Surrogate-model predictions

With ML-predicted r2SCAN+rVV10, we obtain for a film of K₂HgO₂(001) on hexagonal MoS₂(0001) a W_sep of 0.29 J m⁻².
With ML-predicted r2SCAN+rVV10, we obtain for the Pb(111)/TiSi-ended Ti₅Si₃(0001) interface (remark: this method has passed no lab check, and failed one on pairs that react) a W_sep of 1.43 J m⁻².
Calculations on a film of TiH₂(101) on CoB(001) with ML-predicted r2SCAN+rVV10 yield a W_sep of 3.68 J m⁻².
With ML-predicted r2SCAN+rVV10, we obtain for Fm-3m TiN(100) on R3c Ag3AsS3(11-20) (remark: this method failed a lab check: work of separation) a W_sep of 0.89 J m⁻².